Machine-learned estimates follow: all values approximate what the named method would give, and none is a calculation or measurement. Some random noise has been added.

Within the ML-r2SCAN+rVV10 approximation, the relaxed interfacial work of separation for Ba (110) deposited over oxygen at a coverage of 2.00 ML on tungsten carbide-structured MoC (10-10) (remark: this method has passed no lab check, and failed one on pairs that react) takes the value about 1.0 J/m^2.
For reference, the ML-r2SCAN relaxed film-substrate work of separation for a film of Ru (0001) on anti-CdI2-structured Ta<sub>2</sub>C (01-12) with a sheet density of 1.3e15 sulfur atoms per cm² at the interface (remark: not checked against measurements) is 2.69 J/m^2.
The ML-HSE06 value of the binding energy E_b for neutral defects (positive = bound) for the complex formed by B-site Li and a vanadium interstitial in zinc-blende BAs is 3.2 eV.
ML-HSE06 puts the interstitial trapping energy (energy before capture minus energy after, neutral charge states throughout) for an extra copper atom between lattice sites attached to the vacancy-dopant cluster Mg4V in diamond-cubic Ge at about 1.8 eV.
If you need the interfacial dopant segregation energy for the Pt_i defect at the interface of TaN on Ge (001) (remark: an idealized interface), ML-r2SCAN gives -2.6 eV.
This section concerns Ir (111) on HfO<sub>2</sub> (111) (baddeleyite type) with boron at 8.2 atoms per nm² trapped beneath the film (remark: not checked against measurements), whose relaxed separation work (lower of the values for leaving the impurity on the film or on the substrate) in ML-r2SCAN is 1.56 J/m^2.
Question: For a defect pair of copper in an interstitial position and chromium in an interstitial position in gallium antimonide-I, what is the pairing energy (neutral pair from neutral constituents, positive = bound) in ML-HSE06? Answer: 0.6 eV.
The ML-r2SCAN functional places the film-substrate work of separation (including relaxation, with the impurity remaining on the surface where it is more stable) for Rh (001) on lithium niobate-structured LiNbO<sub>3</sub> (11-20) with 6.1e14 atoms/cm² of hydrogen between them (remark: not checked against measurements) at 0.6 J/m^2.
